ML estimates for real and hypothetical materials

Co(0001) on CaWO4(112) (scheelite structure) was studied in ML-r2SCAN+rVV10 (remark: this method failed a lab check), where its W_sep equals 0.8 J m-2.
Within ML-r2SCAN+rVV10, AuKF4 (space group Immm, #71) is found to have an average electron effective mass of 3 m₀.
Within ML-r2SCAN+rVV10 with HSE06 band edges, Sc on Ba's site in BaMg2Bi2 (space group P-3m1) (remark: further charges may be stable) is found to have a (+/0) charge transition level above the VBM of 0.8 eV.
Within ML-r²SCAN, V3Cu4 (space group R3) is found to have a free-carrier plasma frequency of 2.5 eV.
Within ML-r2SCAN+rVV10, AgTmBaTe3 (space group R-3, #148) is found to have an average electron effective mass of 0.5 m₀.
Within ML-GGA-PBEsol, Fe6Eu2CaP6 (space group P4_332, #212) is found to have a shear modulus G of 69 GPa.
Within ML-r²SCAN, NaNb2Cr5Ag2S13 (space group C2/m) is found to have a shear modulus G of 23 GPa.
Within ML-r²SCAN, amorphous Fe51Al24Co17B8 (at.%) (remark: a learned potential made the glass; the modulus is about 15% above a fully relaxed glass's) is found to have a modulus of elasticity of 147 GPa.
Within ML-r²SCAN, a dilute Al solute in W (space group Im-3m) is found to have a solution energy relative to the elemental solute of 0.0 eV.
Within ML-r2SCAN with hybrid band edges, the a-Be0.5Lu0.5O0.76N0.33/InGaAs2 interface (remark: a learned potential made the glass; this method failed a lab check) is found to have a conduction band offset (insulator minus the semiconductor) of 2.6 eV.
Within ML-r2SCAN with HSE06 band edges, Zn on Sn's site in Zn2SnO4 (space group P4122) (in the growth that favours it most) (remark: further charges may be stable) is found to have a ΔH_f (E_F = E_VBM + E_g/2) of 2.6 eV.
Within an ML model of a dielectric-dependent hybrid + SOC, Ba0.5Ca0.5ZrO3/CaSnO3 on Ba0.5Ca0.5ZrO3(001) (remark: this method failed a lab check) is found to have a valence band offset E_v(first layer) − E_v(second layer) of 0.2 eV.
a (331)-oriented BiRb3 surface (space group Fm-3m, #225) was studied in ML-r²SCAN, where its E_vac − E_VBM equals 2.1 eV.
Si2Sn3GeS12 (space group I4_1/amd, #141) was studied in ML-r2SCANh, where its total (electronic + ionic) dielectric constant equals 10.
Cu2SeCl (space group I-42d, #122) was studied in ML-r²SCAN, where its estimated bandgap equals 0.0 eV.
Au2V2Nb (space group Cmm2, #35) was studied in ML-r²SCAN, where its free-carrier plasma frequency equals 2.9 eV.
Li incorporated on the Ca sublattice in Be2CaN2 (space group I4/mcm, #140) (under the most favorable growth conditions for the defect) was studied in ML-r2SCAN with HSE06 band edges (remark: further charges may be stable), where its ΔH_f (E_F = E_VBM + E_g/2) equals 1.5 eV.
Within ML-r²SCAN, Zr4In6SiPPt8 (space group P-4m2, #115) is found to have a K_0 of 147 GPa.
B on Si's site in Gd2SiO5 (space group C2/c) was studied in an ML model of the study of a defect (r2SCAN, against HSE06's band edges) (remark: further charges may be stable), where its defect formation energy at mid-gap under the most favorable growth conditions equals 0.3 eV.
Within ML-r2SCAN+rVV10, zinc-blende BN(100)/monoclinic CuAl(001), fit 2 (remark: this method failed a lab check) is found to have a W_sep of 3.0 J m-2.
a (100)-oriented AgMnP2O8 surface (space group C2/m, #12) was studied in ML-r²SCAN, where its specific surface energy equals 0.7 J m-2.
the InSb0.125As0.875/Al0.5In0.5As heterojunction on a (110) In0.625Ga0.375P substrate was studied in ML-HSE06 + SOC (remark: this method failed a lab check), where its valence band offset E_v(first layer) − E_v(second layer) equals 0.7 eV.
Within ML-r2SCAN+rVV10, Ag2K3RbTe2 (space group Pm, #6) is found to have a hole effective mass m_h* of 1.8 m₀.
Within ML-DD-RSH-CAM, interstitial Br in CdRb2Br4 (space group I4/mmm, #139) (remark: further charges may be stable) is found to have a (+/0) charge transition level above the VBM of 2.2 eV.